Machine-learning estimates for materials that may not exist.

[ML-r²SCAN+rVV10] Tb₂O₂Te(101) covered by AgBr(100) (remark: this method failed a lab check): work of separation = 1.00 J/m²
[ML-r²SCAN+rVV10] Ca₂PI(0001) covered by FeSn(0001) (remark: this method failed a lab check): work of separation = 0.35 J/m²
[ML-r²SCAN+rVV10] Tl₂PtCl₆(110) covered by CdBr₂(0001) (remark: this method failed a lab check): work of separation = 0.19 J/m²
[ML-r²SCAN+rVV10] P63/mmc Nb4AlC3(0001) on P21 HfZrO4(001) [ferroelectric hafnia (100)] (remark: this method failed a lab check): work of separation = 2.54 J/m²
[ML-r²SCAN+rVV10] Ba₂ZrS₄(001) covered by tetragonal YSi₂(001) (remark: this method failed a lab check): work of separation = 0.73 J/m²
[ML-r²SCAN+rVV10] ZnSe(110) covered by SnS(100) (remark: this method failed a lab check): work of separation = 0.29 J/m²
[ML-r²SCAN+rVV10] Pd(111) covered by ScPt₃(111) (remark: this method failed a lab check): work of separation = 4.28 J/m²
[ML-r²SCAN+rVV10] CuGaS₂(101) covered by SiO₂(100) (I-42d) (remark: this method failed a lab check): work of separation = 1.58 J/m²
[ML-r²SCAN+rVV10] HfS₂(0001) covered by CaMg₂As₂(10-11) (remark: this method failed a lab check): work of separation = 0.46 J/m²
[ML-r²SCAN+rVV10] Ag(111) covered by V₂GaC(0001) (remark: this method failed a lab check): work of separation = 3.39 J/m²
[ML-r²SCAN+rVV10] MgAl₂O₄(111) covered by PdAs₂(100) (remark: this method failed a lab check): work of separation = 1.56 J/m²
[ML-r²SCAN+rVV10] Ga₂Se₃(010) covered by ZnRh₂O₄(111) (remark: this method failed a lab check): work of separation = 1.73 J/m²
[ML-r²SCAN+rVV10] BAs(111)B covered by monoclinic HfO₂(10-1) (remark: this method failed a lab check): work of separation = 1.69 J/m²
[ML-r²SCAN+rVV10] TiAl(101) covered by Y₃Ge₅(001) (remark: this method failed a lab check): work of separation = 2.65 J/m²
[ML-r²SCAN+rVV10] P4/nmm LaCuOSe(101) on F-43m BeTe(110) (remark: this method failed a lab check): work of separation = 0.58 J/m²
[ML-r²SCAN+rVV10] Na₂S(110) covered by SiC₂N₄(100) (remark: this method failed a lab check): work of separation = 0.93 J/m²
[ML-r²SCAN+rVV10] Pbcn FeAl3Si2(001) on P42/mnm ZnF2(100) (remark: this method failed a lab check): work of separation = 1.90 J/m²
[ML-r²SCAN+rVV10] Ag₅SbS₄(010) covered by IrO₂(100) (remark: this method failed a lab check): work of separation = 1.57 J/m²
[ML-r²SCAN+rVV10] F-43m ScPdSb(100) on I4/mmm Ca2ZnN2(001) (remark: this method failed a lab check): work of separation = 0.95 J/m²
[ML-r²SCAN+rVV10] NiAs(10-11) covered by Fe(100) (remark: this method failed a lab check): work of separation = 3.47 J/m²
[ML-r²SCAN+rVV10] CuInSe₂(110) covered by Cu₃VS₄(110) (remark: this method failed a lab check): work of separation = 0.78 J/m²
[ML-r²SCAN+rVV10] Au(111) covered by ScAs(100) (remark: this method failed a lab check): work of separation = 1.55 J/m²
[ML-r²SCAN+rVV10] monoclinic MoO₂(100) covered by Al(111), fit 4 (remark: this method failed a lab check): work of separation = 1.85 J/m²
[ML-r²SCAN+rVV10] RbHgF₃(100) covered by TiO₂(110) (P4₂/mnm) (remark: this method failed a lab check): work of separation = 1.25 J/m²